Surrogate-model predictions

Calculations on Ti3InN(100) grown on hexagonal MoTe2(0001) with ML-estimated r2SCAN+rVV10 (remark: this method failed a lab check: work of separation) yield a work of separation of 1.08 J m⁻².

Calculations on ZrRu(110) grown on NbAu2(10-10) with ML-estimated r2SCAN+rVV10 yield a work of separation of 4.97 J m⁻².

With ML-estimated r2SCAN+rVV10, we obtain for δ-MoN-type MoN(0001) covered by Sr(001) (remark: this method has passed no lab check, and failed one on pairs that react) a work of separation of 2.48 J m⁻².

With ML-estimated r2SCAN+rVV10, we obtain for ZrC(100) grown on Hf(10-11) a work of separation of 3.31 J m⁻².

With ML-estimated r2SCAN+rVV10, we obtain for ScAlN2(110) [wurtzite (10-10)] grown on BaBr2(100) a work of separation of 0.73 J m⁻².

With ML-estimated r2SCAN+rVV10, we obtain for Se(10-10) grown on SrAu2O4(110) a work of separation of 1.73 J m⁻².

With ML-estimated r2SCAN+rVV10, we obtain for TaN-ended ε-Fe2N-type Ta2N(−12−11) covered by Ir(001) (remark: this method has passed no lab check, and failed one on pairs that react) a work of separation of 6.02 J m⁻².

Calculations on P63/mmc YSF(0001) on Pm-3m CsPbF3(100) with ML-estimated r2SCAN+rVV10 yield a work of separation of 0.69 J m⁻².